At the ML-r2SCAN level, the (100) surface of ZnSr7Ga4Nb4O24 (P-43m, no. 215) shows a surface energy of 1.28 J/m2.
According to ML-r2SCAN, the (211) surface of K2Rh (Fm-3m, no. 225) has a surface energy of 0.21 J/m2.
According to ML-r2SCAN, the (011) surface of Zr3BeN (Cmcm, no. 63) has a surface energy of 1.99 J/m2.
At the ML-r2SCAN level, the (2-1-16) surface of CrHfTi2S6 (R-3) shows a surface energy of 0.68 J/m2.
At the ML-PBEsol level, the (11-1) surface of Sr7Ca(O2)8 (Cm) shows a surface energy of 0.49 J/m2.
According to ML-r2SCAN+rVV10, the (110) surface of Th2AgZnSi2 (F222, no. 22) has a surface energy of 1.57 J/m2.
At the ML-r2SCAN level, the (102) surface of Mn12TlGa3Co6Pd2Ru3 (I-4, no. 82) shows a surface energy of 1.83 J/m2.
At the ML-r2SCAN level, the (11-20) surface of TiWB4 (P6/mmm) shows a surface energy of 2.34 J/m2.
At the ML-r2SCAN level, the (10-3) surface of C16H8N2 (P-1, no. 2) shows a surface energy of 0.07 J/m2.
At the ML-r2SCAN level, the (11-20) surface of YGaSn (P6_3/mmc, no. 194) shows a surface energy of 0.74 J/m2.
According to ML-r2SCAN, the (012) surface of Nb7TcMo8As14N (Pnma) has a surface energy of 1.61 J/m2.
According to ML-r2SCAN, the (10-17) surface of TaV3Ru4 (R-3m, no. 166) has a surface energy of 2.66 J/m2.